orthorhombic Ti2CoB2 in Pmmm
functional: ML-DFT-r2SCAN
atomic volume: 10.4 Å³/atom

monoclinic Sc6AsP2S3 in C2/m
functional: ML-DFT-r2SCAN
bulk modulus: 100 GPa

Sc8PtAg2 in C2/m, neutral Sc vacancy, Sc-rich
functional: ML-DFT-r2SCAN
unrelaxed defect formation energy: 2.04 eV

tetragonal Ta4MnSi3 in I4/mcm
functional: ML-DFT-r2SCAN
elastic tensor component C13: 102 GPa

tetragonal Y2FePtAl in P4/mmm
functional: ML-DFT-r2SCAN
width of the energy range where the principal components of Re ε differ in sign: 0.000 eV

tetragonal Pr3Be2(CN)2N in I4/mmm
functional: ML-DFT-r2SCAN
Im ε_inter at ħω = 0.5 eV: 12.6

KCuCO3 in Cmce
functional: ML-DFT-r2SCAN
splitting between the top valence band and the next same-spin band: 0.013 eV

monoclinic Y4GaTeSeS in P2/m
functional: ML-DFT-r2SCAN
smallest principal plasma frequency: 2.90 eV

La2RhGa2 in P-4c2
functional: ML-DFT-r2SCAN
Pugh ratio (K/G): 2.96

tetragonal La9Y3Pd9Se13 in I-42d
functional: ML-r2SCAN+rVV10
tensile modulus: 90 GPa

tetragonal Li3Cu3As2S8 in P-4
functional: ML-DFT-r2SCAN
cohesive energy: 3.48 eV per atom

Tl(0001) on a N-terminated MoN(11−20) (δ-MoN type) substrate
functional: ML-r2SCAN+rVV10
remark: this method failed a lab check
work of adhesion W_ad (at most 2γ_metal): 0.67 J/m^2